ML-r²SCAN+rVV10 predicts that BaSc₂S₄ (I4₁/acd) (for T = 300 K) has a phonon thermal diffusivity of 1.6 mm²/s.
ML-r²SCAN predicts that K₂BeF₄ (Pnma) has a vibrational free energy F_vib at T = 50 K of 55 meV atom⁻¹.
ML-HSE06 with spin–orbit coupling gives the Ga₀.₉₃₇₅In₀.₀₆₂₅N–Ga₀.₈₇₅Al₀.₁₂₅N heterointerface, coherently strained to (0001)-oriented ZnO a predicted energy gap of In₀.₀₆₂₅Ga₀.₉₃₇₅N of 2.9 eV.
ML-r²SCAN gives Sn₆MnON₂ (R3) an absorption cross section per particle volume (C_abs/V) for a small sphere immersed in water, 400 to 700 nm of 12 μm²/μm³.